Surrogate-model predictions

ML-predicted HSE06 predicts that Ge on W's site next to a vacancy of W in 2H-WSe2 (remark: shallow levels aren't counted) has a 0/-1 transition level relative to the CBM (downward) of 1.15 eV.